# ML estimates

Compound & Space group & Method & Remark & top zone-centre optical mode [cm^-1] \\
\hline
Zn4BeO5 & Imm2 & ML-DFT-r2SCAN & without LO-TO splitting & 701 \\
La7TlBr3Cl21 & Cmcm, No. 63 & ML-r2SCAN+rVV10 & without LO-TO splitting & 268 \\
Ba6Ti9Nb5Pt10O36 & C2, No. 5 & ML-DFT-r2SCAN & without LO-TO splitting & 826 \\
BaLaGd2Cu2TaO10 & P-1, No. 2 & ML-r2SCAN+U & without LO-TO splitting & 760 \\
Na4HfGe7W2O24 & P1, No. 1 & ML-DFT-r2SCAN & without LO-TO splitting & 984 \\
Bi14Mo5O36 & C2, No. 5 & ML-r2SCANh & without LO-TO splitting & 938 \\
Ba8Cr7SbF40 & P1, No. 1 & ML-DFT-r2SCAN & without LO-TO splitting & 637 \\
Ca2CoH5 & P4/nmm, No. 129 & ML-DFT-r2SCAN & without LO-TO splitting & 1743 \\